Estimates, from a fitted model

Columns: ML-estimated volume per atom V₀ [Å³]; ML-estimated Debye temperature [kelvin]
Sr3Ta4O12F2 is 13.6, 404
Mn0.85Zn0.15Ir3 is 13.9, 364
H4C6SeCl2S2 is 15.0, 214
LiEu3GeBr3O4 is 20, 237
ClLaO7Sn6 is 19.5, 248
Cl2CoMo2O6Sr2 is 16.1, 316
cesium titanium trichloride (CsTiCl3) is 28, 184
CdHLi3O8P2 is 10.5, 463
Ca0.95Sr0.05FBiS2 (P4/nmm, No. 129) is 22, 244
NdO12Zn3Zr4 is 12.2, 500
Cs2CrBr4 is 38, 118
Ca6Cd4NaP9Zn3 is 22, 337
Mg10H10Cl4N1.92O0.08Zn is 13.3, 492
As2O7SrZn is 13.4, 371
Ba3Fe2Na3O12 is 14.9, 317
AlO3Rb3 is 19.6, 252
Cl8CoNa6 is 23, 275
Tl4V5Cd0.96Ca0.04ClO15 is 17.3, 244
As2Ba2Mg is 32, 214
CCuFNaO3 is 11.4, 398
Ca2O6RuSc is 11.9, 551
NaGaSn2O6 is 11.8, 489
Cr3GdK3O12 is 16.4, 286
ClGd2O4Sm is 16.7, 323